Estimates only: a machine-learned model predicted what each named method would give, and no value below is a calculation or measurement. Some random noise has been added.

Turning to Zn at an interstitial site in the interfacial region of In/Si(110) (remark: an idealized interface), the ML-predicted r2SCAN segregation energy per atom (most stable interface position minus a position inside the semiconductor) amounts to about -1.93 eV.
ML-predicted r2SCAN | substitutional P on the Si site at the interface between Sr5Si3 (relaxed from COD 8101453) and SiGe(001) (remark: an idealized interface) | dopant segregation energy (best interface site relative to the semiconductor interior, negative if the interface is preferred) | -1.40 eV
We consider B occupying one Ge site at the plane of contact between alpha-FeSi2 and Ge(001) (remark: an idealized interface), for which the ML-predicted r2SCAN solute segregation energy (energy with the dopant at its preferred interface site less that with it in the semiconductor) is -1.0 eV.
ML-predicted r2SCAN segregation energy (final minus initial energy as the dopant leaves the semiconductor interior for the best interface site) for the Gd/Si(001) heterointerface hosting an extra Zr atom between lattice sites (remark: an idealized interface): -1.0 eV.
The interface segregation energy that ML-predicted r2SCAN assigns to the NiGe/SiGe(001) heterointerface hosting one Li atom in an interstitial position (remark: an idealized interface) is -0.2 eV.
Going by ML-predicted r2SCAN, the dopant segregation energy for one Al atom in an interstitial position at the junction of TiAl2 and Si(110) (remark: an idealized interface) should be about -2.6 eV.
The segregation energy per dopant atom for the P-on-Ge substitution where TaSi2 meets Ge(110) (remark: an idealized interface), according to ML-predicted r2SCAN, is -1.3 eV.
Turning to the amorphous Y0.9Hf0.1O1.55/SiGe3(001) heterointerface hosting a single Nb interstitial (remark: an idealized interface; a learned potential made the glass), the ML-predicted r2SCAN minimum segregation energy (interface minus semiconductor interior, at the most favourable site) amounts to -3.76 eV.
Method: ML-predicted r2SCAN; property: interface segregation energy; structure: the Nb3Ge/SiGe(110) interface with Be on a host lattice site (remark: an idealized interface); value: about -1.41 eV.
ML-predicted r2SCAN puts the interface segregation energy (lowest-energy interface site minus semiconductor bulk site) for the Au2Ga/Si(110) heterointerface hosting interstitial Ag (remark: an idealized interface) at -2.2 eV.
Note that the ML-predicted r2SCAN bulk-to-interface segregation energy for an interface between amorphous In0.8Nb0.2O1.7 and Si(001) containing the Bi_Si substitutional defect (remark: an idealized interface; a learned potential made the glass) is -1.02 eV.
We consider one Ru atom in an interstitial position at the Si(110) face beneath a layer of Sr (remark: an idealized interface), for which the ML-predicted r2SCAN energy of segregation (dopant at the optimal interface site minus dopant in the semiconductor) is -1.96 eV.
